Task: estimate the ML-r2SCAN+rVV10 with HSE06 band edges result for P21/c SrNb2O6(010) on P-4m2 InGaP2(112) [zincblende (110)].
Answer: Ev(SrNb2O6) - Ev(InGaP2) -3.15 eV

Task: estimate the ML-r2SCAN+rVV10 with HSE06 band edges result for LaVO4(011) on a SiS2(010) substrate.
Answer: Ev(LaVO4) - Ev(SiS2) -1.22 eV

Q: What does ML-r2SCAN+rVV10 with HSE06 band edges give for MgSe2(100) on a GeSb2Te4(0001) substrate?
A: The Ev(MgSe2) - Ev(GeSb2Te4) is -1.11 eV.

Task: estimate the ML-r2SCAN+rVV10 with HSE06 band edges result for Ag3PSe4(010) on a BaSi2O5(100) substrate.
Answer: Ev(Ag3PSe4) - Ev(BaSi2O5) 0.82 eV

Q: What does ML-r2SCAN+rVV10 with HSE06 band edges give for InP(110) on a SnO2(100) substrate?
A: The Ev(InP) - Ev(SnO2) is 2.58 eV.

Q: What does ML-r2SCAN+rVV10 with HSE06 band edges give for tetragonal PbTiO3(210) on a Sr2SnS4(100) substrate?
A: The Ev(PbTiO3) - Ev(Sr2SnS4) is 0.45 eV.

Q: What does ML-r2SCAN+rVV10 with HSE06 band edges give for P3121 GaPO4(10-10) on I4/mmm Ba2ZrS4(001)?
A: The Ev(GaPO4) - Ev(Ba2ZrS4) is -3.66 eV.

Q: What does ML-r2SCAN+rVV10 with HSE06 band edges give for R-3 CaSnO3(01-12) on P31c Si3N4(10-10)?
A: The Ev(CaSnO3) - Ev(Si3N4) is -1.78 eV.